Surrogate-model predictions

cubic Mo<sub>3</sub>Si(110)/cubic Ca(111); ML-r²SCAN+rVV10; ideal work of separation (W<sub>sep</sub>): 2.5 J m-2
hexagonal Zr(0001)/wolframite-type ZnWO<sub>4</sub>(110); ML-r²SCAN+rVV10 (remark: this method failed a lab check: work of separation); ideal work of separation (W<sub>sep</sub>): 3.6 J m-2
P6/mmm YB2(10-11) on Fddd TiSi2(010); ML-r²SCAN+rVV10; ideal work of separation (W<sub>sep</sub>): 2.6 J m-2
cubic ScSb(100)/α-Al(111); ML-r²SCAN+rVV10; ideal work of separation (W<sub>sep</sub>): 1.1 J m-2
P4/nmm CaHI(001) on R-3 CaSnO3(10-14); ML-r²SCAN+rVV10; ideal work of separation (W<sub>sep</sub>): 0.3 J m-2
P4/nmm ZrSiS(001) on I-42m Ag2BaGeS4(001); ML-r²SCAN+rVV10 (remark: this method failed a lab check: work of separation); ideal work of separation (W<sub>sep</sub>): 0.4 J m-2
hexagonal Mg(0001)/hexagonal GaN(0001)A; ML-r²SCAN+rVV10 (remark: this method failed a lab check: work of separation); ideal work of separation (W<sub>sep</sub>): 2.7 J m-2
R-3m NaInS2(10-14) on Fm-3m MnSe(100); ML-r²SCAN+rVV10; ideal work of separation (W<sub>sep</sub>): 1 J m-2
cubic NiAl(111)/zircon TbVO<sub>4</sub>(100); ML-r²SCAN+rVV10 (remark: this method failed a lab check: work of separation); ideal work of separation (W<sub>sep</sub>): 1.7 J m-2
P4/nmm PaAs2(001) on Pa-3 ZnSe2(100); ML-r²SCAN+rVV10 (remark: this method failed a lab check: work of separation); ideal work of separation (W<sub>sep</sub>): 0.8 J m-2
Cmcm ZrGe2(021) on Pnma CsPbBr3(010); ML-r²SCAN+rVV10 (remark: this method failed a lab check: work of separation); ideal work of separation (W<sub>sep</sub>): 0.5 J m-2
tetragonal TaAs(103)/cubic Ca(111); ML-r²SCAN+rVV10; ideal work of separation (W<sub>sep</sub>): 2.1 J m-2
cubic NbRuSb(100)/β-ThCl<sub>4</sub>(001); ML-r²SCAN+rVV10; ideal work of separation (W<sub>sep</sub>): 0.9 J m-2
V(110)/rock salt-structured NbC(110) interface; ML-r²SCAN+rVV10 (remark: this method has passed no lab check, and failed one on pairs that react); separation work: 5.3 J m-2
L12 Ni<sub>3</sub>Si(110)/D0a Cu<sub>3</sub>Al(001); ML-r²SCAN+rVV10; ideal work of separation (W<sub>sep</sub>): 4.2 J m-2
R-3m SrSn2As2(0001) on P42/mnm GeO2(100); ML-r²SCAN+rVV10 (remark: this method failed a lab check: work of separation); ideal work of separation (W<sub>sep</sub>): 0.3 J m-2
C15 PrPt<sub>2</sub>(100)/hexagonal MoSe<sub>2</sub>(0001); ML-r²SCAN+rVV10 (remark: this method failed a lab check: work of separation); ideal work of separation (W<sub>sep</sub>): 0.9 J m-2
Fm-3m Al(100) on P4/nmm AcOCl(001); ML-r²SCAN+rVV10 (remark: this method failed a lab check: work of separation); ideal work of separation (W<sub>sep</sub>): 0.3 J m-2
C2/m Pt3Si(11-1) on P42/mnm MgF2(101); ML-r²SCAN+rVV10 (remark: this method failed a lab check: work of separation); ideal work of separation (W<sub>sep</sub>): 0.6 J m-2
fcc Cu(100)/hexagonal ZrNi<sub>3</sub>(0001); ML-r²SCAN+rVV10; ideal work of separation (W<sub>sep</sub>): 3.7 J m-2
Imm2 SrSi6N8(110) on C2/m NiPS3(001); ML-r²SCAN+rVV10; ideal work of separation (W<sub>sep</sub>): 0.4 J m-2
cubic BaMoO<sub>3</sub>(110)/orthorhombic AlInN<sub>2</sub>(100) [wurtzite (11-20)]; ML-r²SCAN+rVV10 (remark: this method failed a lab check: work of separation); ideal work of separation (W<sub>sep</sub>): 2.1 J m-2
monoclinic Nb<sub>2</sub>Se<sub>3</sub>(10-1)/β-Co(100); ML-r²SCAN+rVV10; ideal work of separation (W<sub>sep</sub>): 1.7 J m-2
cubic perovskite SrMnO<sub>3</sub>(100)/hexagonal ZnO(11-20); ML-r²SCAN+rVV10; ideal work of separation (W<sub>sep</sub>): 2.7 J m-2
orthorhombic Cu<sub>3</sub>Sn(100)/tetragonal KAgO(101); ML-r²SCAN+rVV10 (remark: this method failed a lab check: work of separation); ideal work of separation (W<sub>sep</sub>): 0.7 J m-2
scheelite ZrGeO<sub>4</sub>(112)/rhombohedral RbDyO<sub>2</sub>(0001); ML-r²SCAN+rVV10; ideal work of separation (W<sub>sep</sub>): 0.6 J m-2
Fm-3m Pt(100) on P42/mmc PtS(101); ML-r²SCAN+rVV10 (remark: this method failed a lab check: work of separation); ideal work of separation (W<sub>sep</sub>): 2.5 J m-2
tetragonal LuVO<sub>4</sub>(110)/zircon-type ZrSiO<sub>4</sub>(110); ML-r²SCAN+rVV10; ideal work of separation (W<sub>sep</sub>): 1.6 J m-2
monoclinic MoO<sub>2</sub>(100)/ε-GaSe(0001); ML-r²SCAN+rVV10 (remark: this method failed a lab check: work of separation); ideal work of separation (W<sub>sep</sub>): 0.3 J m-2
hexagonal SrAg<sub>5</sub>(0001)/cubic Ir(111); ML-r²SCAN+rVV10; ideal work of separation (W<sub>sep</sub>): 3.2 J m-2
face-centered cubic Pt(111)/orthorhombic Mo<sub>2</sub>C(010); ML-r²SCAN+rVV10; ideal work of separation (W<sub>sep</sub>): 4.7 J m-2
P4/nmm TaMoN(001) on I4/m Ba2CaWO6(001); ML-r²SCAN+rVV10 (remark: this method failed a lab check: work of separation); ideal work of separation (W<sub>sep</sub>): 2 J m-2